Estimates, from a fitted model

For each compound: ML-estimated ΔH_f [eV/atom]; ML-estimated Debye characteristic temperature [K]; ML-estimated compression modulus [GPa]; ML-estimated volume per atom [Å³ per atom]; ML-estimated thermal conductivity [W m⁻¹ K⁻¹]
KCuS2 | -0.70 240 24.7 23.4 1.39
MnNaS4 (No. 88) | -0.72 261 27.6 22.2 1.83
KYbH2S2O9 | -2.06 345 40.9 12.51 2.61
Cs2SiCl6 | -1.90 136 10.6 30.2 0.61
MgNaAsO4 | -2.24 497 72 12.12 3.44
Tl2BiPd3O7 | -0.83 259 120 13.75 1.90
Na3Mg | 0.05 188 10.1 34.6 62
K2CeNaCl6 | -2.43 211 20.8 30.1 0.92